compound  space group  system  method  lattice contribution to the thermal conductivity with 100 nm grains [W/mK]
Ca(BrO₂)₂  P3₁  300 K  ML-r2SCAN+rVV10  1.18
HfCoSb  F4̄3m  300 K  ML-r2SCAN meta-GGA  13.1
CaCuMg₃₀O₃₂  P4/mmm  300 K  ML-r2SCAN meta-GGA  10.8
Ga2InVO6  C2/c  at 300 K  ML-r2SCAN+U  7.4
Ga2PoSe2  I41md  at 300 K  ML-r2SCAN+rVV10  1.35
Be₂Cu₂SiPtO₈  P2₁/m  300 K  ML-r2SCAN meta-GGA  6.8
Ag2GaBS4  I-4  at 300 K  ML-r2SCAN meta-GGA  0.78
Tl4BiF7  C2/m  at 300 K  ML-r2SCAN meta-GGA  0.58
CaDy₂MgAl₂S₈  Cccm  300 K  ML-r2SCAN meta-GGA  1.46
LaCrIrSe₃S₃  P1̄  300 K  ML-r2SCAN+U  2.01
ordered In₀.₂Al₀.₈As  C2  300 K  ML-r2SCAN+rVV10  8.2
BaGe₂O₅  Pbam  300 K  ML-r2SCAN meta-GGA  4.13
LiZnScF₆  Aem2  300 K  ML-r2SCAN meta-GGA  2.68
Cs₃Lu₆OsO₁₆  P3̄m1  300 K  ML-r2SCAN meta-GGA  2.03
AgTiO₄  P2₁/c  300 K  ML-r2SCAN meta-GGA  4.5
BaMgAg₂P₂  P3̄m1  300 K  ML-r2SCAN meta-GGA  1.33